Machine-learning estimates, not calculations

Crystal & Theory & Remark & Work of separation [J/m²] \\
\hline
cubic ScPt$_{3}$(111)/trigonal Sc$_{2}$C(10$\bar{1}$0) stack & ML-r²SCAN+rVV10 & - & 2.74 \\
cubic CoGa(110)/cubic Cu$_{3}$NbSe$_{4}$(110) stack & ML-r²SCAN+rVV10 & this method failed a lab check: work of separation & 1.07 \\
film of CuAu(101) on ZnWO$_{4}$(010) & ML-r²SCAN+rVV10 & this method failed a lab check: a work of adhesion's change between two substrates & 0.76 \\
hexagonal WC(10$\bar{1}$0)/rutile-type RuO$_{2}$(110) stack & ML-r²SCAN+rVV10 & - & 2.09 \\
hexagonal Zr$_{5}$Ge$_{3}$(10$\bar{1}$0)/α-Co$_{2}$Si(100) stack & ML-r²SCAN+rVV10 & - & 4.95 \\
Im-3m Nb(110) on P63/mmc Cr2AlC(10-10) & ML-r²SCAN+rVV10 & - & 3.46 \\
ε-Ni$_{3}$N(10$\bar{1}$1)/trigonal Tm$_{2}$O$_{2}$S(0001) stack & ML-r²SCAN+rVV10 & this method failed a lab check: work of separation & 1.96 \\
cubic CoSi$_{2}$(111)/CsCl-type TiTc(100) stack & ML-r²SCAN+rVV10 & - & 5.23 \\
FeB-type TiB(101)/B1 TbTe(100) stack & ML-r²SCAN+rVV10 & - & 2.09 \\
Im-3m W(111) on P4/nmm TaMoN(001) & ML-r²SCAN+rVV10 & - & 2.68 \\
Fm-3m K2Te(110) on F-43m AlP(110) & ML-r²SCAN+rVV10 & - & 0.61 \\
cubic Co$_{3}$O$_{4}$(111)/hexagonal K$_{3}$P(0001) stack & ML-r²SCAN+rVV10 & - & 1.86 \\
cubic TiN(100)/CaCu5-type ThIr$_{5}$(10$\bar{1}$0) stack & ML-r²SCAN+rVV10 & - & 2.41 \\
L12 TmIn$_{3}$(111)/rhombohedral B$_{13}$C$_{2}$(0001) stack & ML-r²SCAN+rVV10 & - & 2.7 \\
tetragonal FePt(001)/tetragonal TaAs(101) stack & ML-r²SCAN+rVV10 & - & 4.16 \\
cubic RuAl(110)/rhombohedral Bi$_{2}$Te$_{3}$(0001) stack & ML-r²SCAN+rVV10 & this method failed a lab check: work of separation & 1.38 \\